orthorhombic Ca₂Cd₂As₂O₉ (space group Cmce) / ML-DFT-r2SCAN / predicted least direct gap slope with log volume -3.39 eV
orthorhombic FrLiCl₂ (space group Cmcm) / ML-r²SCAN+rVV10 / predicted least direct gap slope with log volume -3.70 eV
Bi2Mo3O12 (space group P21/c) / ML-r²SCAN+U+rVV10 / predicted least direct gap slope with log volume 4.26 eV
C8H8Cl2N4Zn (space group Ccce) / ML-r²SCAN+rVV10 / predicted least direct gap slope with log volume 1.22 eV
CaFeS2O6 (space group C2/c) / ML-r²SCAN+U / predicted least direct gap slope with log volume 0.64 eV
monoclinic Fr₃Mn₄P₁₂O₃₆ (space group Cm) / ML-r²SCAN+U / predicted least direct gap slope with log volume 0.66 eV
orthorhombic AlSb (space group Pmm2) / ML-r²SCAN+rVV10 / predicted least direct gap slope with log volume 0.11 eV
monoclinic N₂TeS₂ (space group C2/m) / ML-r²SCAN+rVV10 / predicted least direct gap slope with log volume 0.08 eV
Co2Mn3O8 (space group Pmn21) / ML-DFT-r2SCAN / predicted least direct gap slope with log volume -0.82 eV
triclinic Si₃₉BC₃₉As (space group P1) / ML-DFT-r2SCAN / predicted least direct gap slope with log volume -0.63 eV
monoclinic OsSi₂P₄ (space group Cm) / ML-DFT-r2SCAN / predicted least direct gap slope with log volume -0.57 eV
tetragonal Ag₄CdV₅O₁₅Cl (space group P4) / ML-DFT-r2SCAN / predicted least direct gap slope with log volume 3.08 eV
rhombohedral CuLaO₂ (space group R3m) / ML-r²SCAN+rVV10 / predicted least direct gap slope with log volume -0.38 eV
trigonal RhSn₂O(PO₄)₃ (space group P321) / ML-DFT-r2SCAN / predicted least direct gap slope with log volume -2.90 eV
tetragonal La₂Zn₂O₇ (space group I4̄) / ML-r²SCAN+U / predicted least direct gap slope with log volume 0.02 eV
hexagonal AcSeF (space group P6₃mc) / ML-r²SCAN+rVV10 / predicted least direct gap slope with log volume 0.81 eV
monoclinic ordered Ba₀.₅Sr₀.₅RaGeO₄ (space group C2/c) / ML-DFT-r2SCAN / predicted least direct gap slope with log volume -5.82 eV
triclinic Ra₂Cu₂NiF₁₂ (space group P1̄) / ML-r²SCAN+U / predicted least direct gap slope with log volume 1.33 eV
cubic Lu₂Ge₂O₇ (space group Fd3̄m) / ML-DFT-r2SCAN / predicted least direct gap slope with log volume -10.68 eV
monoclinic CoMn₂O₆ (space group C2/m) / ML-r²SCAN+U+rVV10 / predicted least direct gap slope with log volume 1.56 eV
tetragonal AgZnAuF₆ (space group P4₂nm) / ML-DFT-r2SCAN / predicted least direct gap slope with log volume 1.21 eV
monoclinic LiMgBiS₂O₉ (space group P2/m) / ML-r²SCAN+U / predicted least direct gap slope with log volume -3.21 eV
SiO(IO3)2 (space group Cmc21) / ML-r²SCAN+rVV10 / predicted least direct gap slope with log volume 0.51 eV
CaSnN2 (space group I-42d) / ML-DFT-r2SCAN / predicted least direct gap slope with log volume -1.85 eV
ScHf2ZrN5 (space group Cmcm) / ML-DFT-r2SCAN / predicted least direct gap slope with log volume 2.28 eV
Y2Rb2TeSe3 (space group Cm) / ML-r²SCAN+rVV10 / predicted least direct gap slope with log volume 1.86 eV
monoclinic EuSb₂O₃F₃ (space group C2/c) / ML-r²SCAN+rVV10 / predicted least direct gap slope with log volume -1.00 eV
SnMoO2S2 (space group P3m1) / ML-r²SCAN+rVV10 / predicted least direct gap slope with log volume 0.20 eV
orthorhombic PbSc₂Se₄ (space group Cccm) / ML-r²SCAN+rVV10 / predicted least direct gap slope with log volume 2.28 eV
tetragonal As₄SN₆ (space group P4̄2m) / ML-DFT-r2SCAN / predicted least direct gap slope with log volume -2.98 eV
tetragonal InGeTaO₆ (space group P4₂nm) / ML-DFT-r2SCAN / predicted least direct gap slope with log volume -3.16 eV
rhombohedral RbIO₃ (space group R3c) / ML-DFT-r2SCAN / predicted least direct gap slope with log volume 3.08 eV